Machine-learning estimates (not simulated directly).

[ML-r2SCAN+rVV10 with HSE06 band edges] orthorhombic YCrO3 (001) covered by hexagonal CuAlO2 (10-10): valence band lineup (CuAlO2 measured from YCrO3) = 0.95 eV
[ML-DFT (r2SCAN)] Sr6Mo4S7O7 (No. 156): incompressibility = 82 GPa
[ML-r2SCAN+rVV10] RbKUSe3 (No. 195): effective hole mass = 7.4 mₑ
[ML-DFT (r2SCAN)] Zr2TiGeO8 (Cmmm): r2SCAN electronic dielectric constant = 5.19
[ML-r2SCAN+rVV10 with HSE06 band edges] Cu2CdSnTe4 (I-42m), Al on Sn's site, in the growth that favours it most (remark: further charges may be stable): midgap formation energy = 0.09 eV
[an ML model of the study of adsorption in HSE06+D4 (starting from r2SCAN's structures)] RuSeO4 (Cmcm), (001) surface: E_ads of H2O (HSE06+D4) = -0.99 eV
[ML-r2SCAN+rVV10] amorphous Hf21.4Y12.5Al1.8O64.3 (remark: a learned potential made the glass): ρ = 7.78 g cm⁻³
[ML-DFT (r2SCAN)] (101) BaPt4O9 surface (No. 15): ionization energy = 5.33 eV
[ML-r2SCAN+rVV10] Ag (110)–1L HfS2 interface: unrelaxed work of separation W_sep = 0.82 J/m^2
[ML-hybrid DFT (HSE06)] Ag2PuCl6 (No. 4): estimated band-gap energy = 1.62 eV
[ML-HSE06 + SOC] Zn0.625Mg0.375S0.9375Te0.0625/Al0.9375Ga0.0625As on GaAs0.5625P0.4375(001) (remark: this method failed a lab check): valence band lineup (Zn0.625Mg0.375S0.9375Te0.0625 measured from Al0.9375Ga0.0625As) = -1.10 eV
[ML-r2SCAN+rVV10] bilayer NaTi2O4(OH) (remark: this method failed a lab check): reversible work of separation per unit interface area = 0.502 J/m^2
[ML-r2SCAN on a learned potential's paths] Nb2TeSi2 (No. 128), vacancy-mediated Si self-diffusion, path: the easiest: activation barrier for hopping = 1.00 eV
[ML-DFT (r2SCAN)] CuNi(SeO4)2 (No. 12): r2SCAN-BTE orientationally averaged lattice thermal conductivity at 300 K in the isotopically pure limit = 4.0 W/m-K
[ML-DFT (r2SCAN)] Ti5Te4 (No. 87), Te–Ti antisite pair, charge: 0: formation energy of a pair of neighbouring anti-site defects = 4.34 eV
[ML-DFT (r2SCAN)] ZrB2 (No. 191): unscreened plasma frequency = 4.50 eV
[ML-DFT (r2SCAN)] (023) Sr2N2F surface (No. 15): specific surface energy = 0.58 J/m^2
[an ML model of a dielectric-dependent hybrid + SOC] LaSc0.5In0.5O3/LaInO3 heterostructure, (001) orientation, at the in-plane lattice constant of Ba0.5Pb0.5ZrO3 (remark: this method failed a lab check): valence band lineup (LaSc0.5In0.5O3 measured from LaInO3) = -0.09 eV
[ML-r2SCAN+rVV10 with HSE06 band edges] film of cubic HfN (100) on cubic NdPdBi (110) (remark: this method failed a lab check; 4f levels left out): φ_Bn = 0.33 eV
[ML-DFT (r2SCAN)] Sr2Mn3BeAs4 (No. 36), neutral Mn-site vacancy, under manganese-rich conditions: defect formation enthalpy ΔH_f = 1.43 eV
[ML-r2SCAN with HSE06 band edges] AgCu2SbS4 (No. 121), O-on-Sb substitution, growth conditions most conducive to defect formation (remark: further charges may be stable): midgap formation energy = 2.20 eV
[ML-r2SCAN+rVV10] amorphous In15.8Sn11.7Ga10.2O62.3 (remark: a learned potential made the glass): ρ = 6.43 g cm⁻³
[ML-r2SCAN+rVV10] amorphous Sn22.6Hf6.2Ga5.5O65.8 (remark: a learned potential made the glass): tensile modulus = 133 GPa
[ML-r2SCAN+rVV10] monolayer InSe on Rh(100): unrelaxed work of separation W_sep = 1.89 J/m^2
[ML-r2SCAN+rVV10] C2/c SrGa4O7(001) on F-43m GaAs(110) (remark: this method failed a lab check): work of separation (WoS) = 1.20 J/m^2
[ML-r2SCAN+rVV10] TaPd2Te2 homobilayer (remark: this method failed a lab check): reversible work of separation per unit interface area = 0.374 J/m^2
[an ML model of the study of adsorption in HSE06 (starting from r2SCAN's structures)] (0001) CuPu4S8 surface (No. 156): E_ad of N using HSE06 = 1.70 eV
[ML-r2SCAN with HSE06 band edges] BaSi7P10 (No. 1), Sm-on-Ba substitution (remark: further charges may be stable; 4f levels left out): (0/+1) CTL above the VBM = 1.28 eV
[ML-r2SCAN+rVV10] C8H10MgN12 (No. 2): shear modulus = 8.8 GPa
[ML-r2SCAN+rVV10] (100) PrYbS3 surface (No. 63): work function = 5.41 eV
[ML-DFT (r2SCAN)] Ge2RhIrGa4 (Amm2): incompressibility = 128 GPa
[ML-r2SCAN+rVV10] amorphous Sn18.2In11.4Ta4.8O65.6 (remark: a learned potential made the glass): ρ = 6.95 g cm⁻³